Machine-learning estimates for possibly hypothetical materials

Task: estimate the ML-r2SCAN result for La5Nb4Fe3Ag4 (P-3m1).
Answer: predicted band gap 0.00 eV

Task: estimate the ML-r2SCAN result for La2K2Sn (P4/mbm).
Answer: predicted band gap 0.00 eV

Q: What does ML-r2SCAN give for Rh$_{6}$Zn$_{2}$Y$_{3}$La$_{3}$ (#63)?
A: The predicted band gap is 0.00 eV.

Q: What does ML-r2SCAN give for Ru$_{4}$Sc$_{5}$La (#123)?
A: The predicted band gap is 0.00 eV.

Q: What does ML-r2SCAN give for Pt$_{2}$Rh$_{2}$Co (#139)?
A: The predicted band gap is 0.00 eV.

Task: estimate the ML-r2SCAN result for Pt$_{4}$Sn$_{6}$ScLuY$_{4}$Ca$_{4}$ (#107).
Answer: predicted band gap 0.00 eV

Q: What does ML-r2SCAN give for Nd<sub>2</sub>CuSbSe<sub>5</sub> (Pnma) (remark: 4f levels left out)?
A: The predicted band gap is 0.88 eV.

Task: estimate the ML-r2SCAN result for ordered AgIn$_{0.75}$Ga$_{0.25}$Se$_{2}$O$_{8}$ (#12).
Answer: predicted band gap 1.49 eV

Task: estimate the ML-r2SCAN result for TaAl$_{2}$O$_{4}$H$_{4}$ (#11).
Answer: predicted band gap 0.09 eV

Task: estimate the ML-r2SCAN result for Zn$_{2}$Hf$_{11}$C$_{4}$N$_{2}$ (#166).
Answer: predicted band gap 0.00 eV

Task: estimate the ML-r2SCAN result for W$_{2}$In$_{3}$Se$_{7}$S$_{2}$ (#9).
Answer: predicted band gap 0.20 eV

Task: estimate the ML-r2SCAN result for InAuPtPd (#47).
Answer: predicted band gap 0.00 eV

Task: estimate the ML-r2SCAN result for Ga$_{2}$AgSr$_{5}$ (#140).
Answer: predicted band gap 0.00 eV

Q: What does ML-r2SCAN give for Ga$_{2}$MoO$_{6}$ (#31)?
A: The predicted band gap is 2.16 eV.

Task: estimate the ML-r2SCAN result for Sr2Ca3Cu10Sn5F40 (Fddd).
Answer: predicted band gap 0.11 eV

Q: What does ML-r2SCAN+rVV10 give for ordered Ga$_{4}$NiTe$_{3.5}$Se$_{3.5}$ (#31)?
A: The predicted band gap is 0.64 eV.

Q: What does ML-r2SCAN give for Ga$_{2}$BeSiN$_{4}$ (#20)?
A: The predicted band gap is 3.83 eV.

Task: estimate the ML-r2SCAN result for Pt$_{6}$IrRh$_{2}$ (#2).
Answer: predicted band gap 0.00 eV

Task: estimate the ML-r2SCAN result for La$_{2}$CuGe$_{4}$Bi$_{12}$Pd$_{2}$ (#187).
Answer: predicted band gap 0.00 eV

Task: estimate the ML-r2SCAN+rVV10 result for PdK$_{2}$I$_{4}$ (#123).
Answer: predicted band gap 1.02 eV

Task: estimate the ML-r2SCAN result for AlScZn$_{3}$O$_{6}$ (#160).
Answer: predicted band gap 2.49 eV

Task: estimate the ML-r2SCAN result for Rh$_{3}$Ni$_{2}$Y (#191).
Answer: predicted band gap 0.00 eV

Q: What does ML-r2SCAN give for Bi$_{23}$Ge$_{2}$SbO$_{40}$ (#1)?
A: The predicted band gap is 2.48 eV.

Q: What does ML-r2SCAN+U give for InAg$_{2}$F$_{6}$ (#14)?
A: The predicted band gap is 0.08 eV.

Task: estimate the ML-r2SCAN+U result for CaSn$_{2}$O$_{9}$P$_{2}$ (#62).
Answer: predicted band gap 3.12 eV

Task: estimate the ML-r2SCAN result for In$_{4}$PdNiBa$_{2}$ (#38).
Answer: predicted band gap 0.00 eV

Task: estimate the ML-r2SCAN result for AlZn$_{2}$Pd$_{5}$ (#55).
Answer: predicted band gap 0.00 eV

Task: estimate the ML-r2SCAN result for ZrSc$_{2}$S$_{3}$ (#194).
Answer: predicted band gap 0.00 eV

Task: estimate the ML-r2SCAN result for In10La (C2/m).
Answer: predicted band gap 0.00 eV

Q: What does ML-r2SCAN give for TiNiTe$_{2}$ (#164)?
A: The predicted band gap is 0.00 eV.

Task: estimate the ML-r2SCAN result for Li18BiTa17O36 (Amm2).
Answer: predicted band gap 1.09 eV

Q: What does ML-r2SCAN+U give for RhNi$_{2}$CoK$_{2}$F$_{12}$ (#2)?
A: The predicted band gap is 0.50 eV.